Estimates from a network trained on simulations (not first-principles results):

Task: estimate the ML-r2SCAN result for La4PtSn3 in R3m, #160.
Answer: K/G 2.5

Q: What does ML-r2SCAN give for SrPd2InZn in P4/nmm, #129?
A: The K/G is 4.4.